Surrogate-model predictions

tetragonal CuAu(001)/hexagonal CdSe(0001)A interface
functional: ML-predicted r2SCAN+rVV10
remark: this method failed a lab check: work of separation
separation work: 1.4 J/m^2

fcc Au(110)/cubic NdSe(100) interface
functional: ML-predicted r2SCAN+rVV10
separation work: 2 J/m^2

Be(0001) on Sc-ended ScB2(11−21) (aluminium diboride structure)
functional: ML-predicted r2SCAN+rVV10
remark: this method has passed no lab check, and failed one on pairs that react
ideal work of separation (W_sep): 1.9 J/m^2

rhombohedral Sb2Te3(0001)/tetragonal WO3(001) interface
functional: ML-predicted r2SCAN+rVV10
separation work: 0.3 J/m^2

WC-type ZrTe(10-10)/hexagonal Ru(10-11) interface
functional: ML-predicted r2SCAN+rVV10
separation work: 2.2 J/m^2

cubic RuAl(111)/rhombohedral Sb2TeSe2(0001) interface
functional: ML-predicted r2SCAN+rVV10
remark: this method failed a lab check: work of separation
separation work: 2.5 J/m^2

CoAl(110) in contact with TiSi-terminated Mn5Si3-type Ti5Si3(0001)
functional: ML-predicted r2SCAN+rVV10
remark: this method has passed no lab check, and failed one on pairs that react
ideal work of separation (W_sep): 3.4 J/m^2

β-KBiS2(11-20)/rhombohedral BaSnF6(01-12) interface
functional: ML-predicted r2SCAN+rVV10
separation work: 0.5 J/m^2